A fitted model's guesses for materials that may not exist (not simulated directly):

Calculations on CsRbY₂S₄O₁₆ in Pm with ML-r2SCAN yield an electron density of states mass of 1.87 m_e.

Calculations on Mn₈Mo₃Se₆S₉ in P6̄ with ML-r2SCAN yield an isochoric specific heat at 298 K of 0.397 J/(g K).

Calculations on Sc₂Ti₃Ge₄ in P2₁/c with ML-r2SCAN yield a net moment of 0.001 μB per atom.

Calculations on C₆H₄PbO₂ in P2₁/c with ML-r²SCAN+SOC yield a conduction spin splitting coefficient α of 0.0000 eV Å.